Machine-learning estimates (not simulated directly)

At the ML-r2SCAN+rVV10 with HSE06 band edges level, a silver-for-cadmium substitution in monoclinic MgCd₂Te₃ in Cc (at the defect's most favorable μ limit) (remark: further charges may be stable) shows a formation energy with the Fermi level at midgap of 0.3 eV. According to ML-r2SCAN+rVV10, the In(101)–Mo₂B(101) interface (remark: this method failed a lab check) has an interfacial work of separation of 2.8 J m-2. At the ML-r2SCAN+rVV10 level, Ga₀.₈Al₀.₂O₀.₃₂₁N₀.₇₈₆ glass (remark: a learned potential made the glass) shows a formation energy of -1.2 eV/atom. According to ML-DFT-r2SCAN, (MgO)₀.₅₆₄(SiO₂)₀.₃₃₁(La₂O₃)₀.₁₀₅ glass (remark: a learned potential made the glass) has a formation energy of -3.1 eV/atom. According to ML-DFT-r2SCAN, cubic Y₂SbZn in Fm3̄m has a formation enthalpy of -0.8 eV/atom. According to ML-r2SCAN+rVV10, (SiO₂)₀.₆₀₁(K₂O)₀.₂₃₈(Na₂O)₀.₀₉₈(B₂O₃)₀.₀₆₃ glass (remark: a learned potential made the glass) has a mass per unit volume of 2.3 g cm⁻³. At the ML-DFT-r2SCAN level, Au₅Sn/BAs(110) shows an interfacial energy per unit area (γ_int) of 0.9 J m-2. At the ML-r2SCAN+U level, triclinic Y₇Al₁₆TiO₃₂ in P1 shows a compression modulus of 166 GPa. At the ML-HSE06 on a learned potential's paths level, beryllium diffusing interstitially in hexagonal beryllium sulfide (BeS) in P6₃mc (ion charge: 2, path: the easiest) shows an E_m of 0.6 eV. At the ML-DFT-HSE06 level, Ca2NiAlO6 in P312 shows an electronic part of the relative permittivity (ε_el) of 4.9. According to ML-r2SCAN with hybrid band edges, an a-Ba₀.₇Nb₀.₃O₁.₄₅ gate dielectric on 4H-SiC (remark: a learned potential made the glass; this method failed a lab check) has a conduction band offset (CBO, Ba₀.₇Nb₀.₃O₁.₄₅ relative to 4H-SiC) of -0.1 eV. According to ML-r2SCAN+rVV10 with HSE06 band edges, a cubic Ba₃SnO(100) contact on cubic BaZrO₃(100) (remark: this method failed a lab check) has an n-type barrier height of 0.6 eV. At the ML-DFT-r2SCAN level, the orthorhombic AgPTe(201) surface in Pnma shows a WF of 5.1 eV. According to an ML model of the study of a defect (r2SCAN, against HSE06's band edges), interstitial H in BiNbO4 in P-1 (remark: further charges may be stable) has a defect formation energy at mid-gap under the most favorable growth conditions of 0.2 eV. According to ML-DFT-HSE06, the hydrogen interstitial in monoclinic BaW₂TeO₉ in P2₁ (remark: further charges may be stable) has an acceptor ionization energy (-/0) of 4.1 eV. At the ML-DFT-r2SCAN level, the tetragonal GaMoSbO₆(101) surface in P4₂nm shows a Cl adsorption energy (r2SCAN) of -1.2 eV.